Estimates for ideal, clean interfaces

Compound	Theory	Remark	Ideal work of separation [J/m^2]
BAsO₄ (100) (I-4)/CaBr₂ (010) (Pnnm)	ML-predicted r²SCAN+rVV10	-	0.65
ThTe (111) (Pm-3m)/CuGaS₂ (103) (I-42d)	ML-predicted r²SCAN+rVV10	this method failed a lab check: work of separation	2.76
RhTe (10-11) (P6₃/mmc)/InSe (0001) (P6₃/mmc)	ML-predicted r²SCAN+rVV10	this method failed a lab check: work of separation	0.25
Ag₂GeO₃ (010) (P2₁2₁2₁)/SnSe (100) (Pnma)	ML-predicted r²SCAN+rVV10	-	0.83
K (110) (Im-3m)/NiSb₂ (010) (Pnnm)	ML-predicted r²SCAN+rVV10	-	1.21
Pnnm CrB4(100) on Fm-3m TaC(100)	ML-predicted r²SCAN+rVV10	-	3.46
Pm-3m YbPd(110) on P6/mmm YB2(10-10)	ML-predicted r²SCAN+rVV10	-	3.7
RuSi (110) (caesium chloride structure) covered by Ba (110)	ML-predicted r²SCAN+rVV10	this method has passed no lab check, and failed one on pairs that react	1.89
Ru (10-11) (P6₃/mmc)/TaB₂ (10-12) (P6/mmm)	ML-predicted r²SCAN+rVV10	-	4.72
P63/mmc NiSb(10-11) on R-3m KPrO2(0001)	ML-predicted r²SCAN+rVV10	this method failed a lab check: work of separation	0.56
Fm-3m Pt(100) on Immm LiC(101)	ML-predicted r²SCAN+rVV10	this method failed a lab check: work of separation	1.88
Ti₃InN (100) (Pm-3m)/CsICl₂ (11-20) (R-3m)	ML-predicted r²SCAN+rVV10	this method failed a lab check: work of separation	1.42